ML estimates for possibly hypothetical materials (not first-principles results).

non-crystalline silicon scandium lanthanum oxide (Si₀.₇₆Sc₀.₂La₀.₀₄O₁.₈₈) / ML-DFT-r2SCAN (remark: a learned potential made the glass) / energy of formation -3.1 eV atom⁻¹